Estimates, from a fitted model

# ML-estimated Debye characteristic temperature [K]; ML-estimated heat conductivity [W/(m K)]; ML-estimated α_L [10⁻⁶/K]; ML-estimated shear modulus [GPa]
In2CaRb: 170, 6.8, 28, 11.9
S5Bi6: 160, 0.88, 15, 18.1
FeMnSb0.3Ge0.7: 350, 5.6, 18, 55
Ca0.3Ba0.7Cu1.86P2: 310, 11.9, 16, 39.6
Sr3Si4Rh4: 290, 8.9, 10, 42.6
TaPdS5: 220, 6.4, 13, 19.7
Y10S19: 340, 2.50, 13, 39.7
CrAs2: 430, 6.4, 12, 83
Cd2Sr3As4: 240, 1.38, 15, 29.8
Ti0.96Nb0.04Al0.98: 530, 28.4, 11, 68
SiB2Au5: 180, 23.1, 14, 30.4
FeGd3Ge2: 260, 2.21, 12, 41.7
Si0.52Ge0.48O2: 460, 7.8, 10, 36.6
PdDyN: 300, 9.5, 10, 69
TiP2H6O10: 440, 2.04, 15, 23.0
SnPt2Zr (I4/mmm): 190, 9.3, 12, 37.1